Output of a DFT surrogate

Ir3Si(101) [I4/mcm] deposited on TiAl3(101) [I4/mmm] by ML-r2SCAN+rVV10 => contact potential 0.80 eV